Estimated by a model fitted to DFT

Formula; Symmetry; Case; Theory; Result
wurtzite zinc oxide; -; P_O–Cu_Zn complex; surrogate HSE06; pair binding energy for Cu_Zn (q = 0) + P_O (q = +3) → (Cu_Zn–P_O) (q = +3) (> 0 is attractive) 1.33 eV
zinc-blende gallium arsenide; F-43m; Na_i–Cu_Ga complex; ML-predicted HSE06; pair binding energy for Cu_Ga (q = -1) + Na_i (q = +1) → (Cu_Ga–Na_i) (q = 0) (> 0 is attractive) 0.52 eV
4H-SiC; P63mc; S on Si's site next to vanadium (V, which isn't a vacancy) on C's site; estimated HSE06; pair binding energy for Fermi level in the middle of the gap (> 0 is attractive) 1.31 eV
wurtzite GaN; P63mc; Li on Ga's site next to Y on Ga's site; ML-HSE06; pair binding energy for Li_Ga (q = -2) + Y_Ga (q = 0) → (Li_Ga–Y_Ga) (q = -2) (> 0 is attractive) 0.16 eV
β-Ga2O3; C2/m; Ba on Ga's site next to Ge on Ga's site; ML-HSE06; pair binding energy for Ba_Ga (q = +1) + Ge_Ga (q = +1) → (Ba_Ga–Ge_Ga) (q = +2) (> 0 is attractive) -0.02 eV
α-quartz silica; -; H_i–P_O complex; surrogate HSE06; pair binding energy for Fermi level in the middle of the gap (> 0 is attractive) 3.02 eV
wurtzite aluminum nitride; -; Sr_Al–Be_Al complex; ML-predicted HSE06; pair binding energy for Be_Al (q = 0) + Sr_Al (q = +2) → (Be_Al–Sr_Al) (q = +2) (> 0 is attractive) 1.02 eV
monoclinic hafnium oxide; -; Be_i–La_Hf complex; ML-HSE06; pair binding energy for Fermi level in the middle of the gap (> 0 is attractive) 0.7 eV
zinc-blende ZnSe; F-43m; P on Zn's site next to interstitial Be; surrogate HSE06; pair binding energy for P_Zn (q = -1) + Be_i (q = +2) → (P_Zn–Be_i) (q = +1) (> 0 is attractive) 1.94 eV
zircon (ZrSiO4); -; Sn_Zr–Mo_Zr complex; ML-estimated HSE06; pair binding energy for neutral defects (> 0 is attractive) 0.01 eV
h-boron nitride; P6_3/mmc; Ti_B–Ti_B complex; estimated HSE06; pair binding energy for Ti_B (q = +1) + Ti_B (q = +1) → (Ti_B–Ti_B) (q = +2) (> 0 is attractive) -0.45 eV
sapphire (alumina); -; Nb_Al–Ga_Al complex; ML-HSE06; pair binding energy for neutral defects (> 0 is attractive) 0.11 eV